Machine-learning estimates, not calculations

| formula | method | remark | work of separation [J/m^2] |
|---|---|---|---|
| Pm-3m Cu3Au(110) on Fd-3m LaPt2(100) | estimated r2SCAN+rVV10 | - | 2.87 |
| Ni3Se2(01-12)/HfSiO4(100) junction | estimated r2SCAN+rVV10 | this method failed a lab check: work of separation | 0.49 |
| AlTi4N3(0001)/Sr2B2O5(101) junction | estimated r2SCAN+rVV10 | this method failed a lab check: work of separation | 0.62 |
| PtP2(110)/CsPbF3(110) junction | estimated r2SCAN+rVV10 | - | 0.67 |